# Estimates from a network trained on simulations for known or invented materials

1. LiCoO2 (P21/c), neutral O-site vacancy (V_O), in the oxygen-rich limit: ML-r²SCAN E_f 3.31 eV